- Li2Sm2Ge3 (#63), Sm–Ge exchange defect, charge: 0: ML-r2SCAN energy cost of swapping two nearby atoms 3.74 eV
- Pm-3m LaCd(110) on P63mc CdSe(11-20): ML-r2SCAN+rVV10 (remark: this method failed a lab check) separation work 1.43 J/m^2
- FeGaIr4RhZn5 (C2/m): ML-r2SCAN plasma frequency ω_p 3.87 eV
- ScZn2 (P4/m): ML-r2SCAN (remark: without LO-TO splitting) maximum zone-center phonon frequency (no LO-TO splitting) 240 cm-1
- GaGe2Mg6 (Immm), (0 1 3)-oriented surface: ML-r2SCAN+rVV10 WF 3.72 eV
- amorphous Si25.4Y13.1O43.7N17.8: an ML model of a learned potential mass density 3.59 g cm⁻³
- As2OS2 (P-1): ML-r2SCAN+rVV10 bulk modulus B_0 21.8 GPa
- NaClO4 (Pnma): ML-HSE06 formation enthalpy -0.63 eV atom⁻¹
- Ti(0001) deposited on β-YF3-structured YF3(010): ML-r2SCAN+rVV10 with HSE06 band edges electron Schottky barrier 3.08 eV
- monoclinic MoO2(010) with a SnF3(111) overlayer: ML-r2SCAN+rVV10 (remark: this method failed a lab check) separation work 0.65 J/m^2
- junction between Si0.28125Ge0.65625Sn0.0625 and GaAsP (P fraction 0.5), (001) orientation, at the in-plane lattice constant of GaAs0.5625P0.4375: ML-HSE06 with spin–orbit coupling (remark: this method failed a lab check) valence band step from GaAs0.5P0.5 to Si0.28125Ge0.65625Sn0.0625 0.76 eV
- InCr2Se4 (Fd-3m), (100) surface: ML-r2SCAN surface energy per unit area 0.45 J/m^2
- In2MgSn (Cmmm), (0 0 1)-oriented surface: an ML model of the study of adsorption in HSE06 (starting from r2SCAN's structures) adsorption energy E_ads of CO calculated with the HSE06 hybrid functional -0.19 eV
- Th2O3Te (P4/nmm): ML-r2SCAN+rVV10 bulk modulus B_0 89 GPa
- NiS2Se (P42/m), temperature: 300: ML-r2SCAN Tr(κ_L)/3 of the isotopically pure material at 300 K (BTE, r2SCAN functional) 8.0 W/(m·K)
- β-AlGaO3/β-Ga2O3 on β-Al0.75Ga1.25O3(−201): an ML model of a dielectric-dependent hybrid with spin–orbit coupling (remark: this method failed a lab check) valence band step from β-Ga2O3 to β-AlGaO3 -0.22 eV
- As2CdSi (I-42d), silicon antisite on the cadmium site (Si_Cd): ML-r2SCAN with HSE06 band edges (remark: further charges may be stable) trap level E_t − E_v (0/+1) 0.98 eV
- Ru(0001)–ML ZrNCl interface: ML-r2SCAN+rVV10 work of adhesion W_adh for rigid separation 0.48 J/m^2
- IrPb3SbTe5 (Pbcm): ML-r2SCAN direction-averaged coefficient of linear thermal expansion (CLTE) at 300 K 17.4 ppm/K
- C8Hf14MgN8Ti (Pm): ML-r2SCAN predicted VBM–CBM gap 0.00 eV
- Cs2S(100) with a Ba2PdF6(100) overlayer: ML-r2SCAN+rVV10 (remark: this method failed a lab check) separation work 0.66 J/m^2
- amorphous Ge20As17Se63: an ML model of a learned potential mass density 4.02 g cm⁻³
- P4/nmm Ba2OTe(001) on I4/mcm Ba3TiS5(001), fit 2: ML-r2SCAN+rVV10 with HSE06 band edges valence band step from Ba3TiS5 to Ba2OTe -0.11 eV
- Sc7Sn2N6 (P63/mmc), neutral N vacancy, N-rich: ML-r2SCAN formation energy 4.31 eV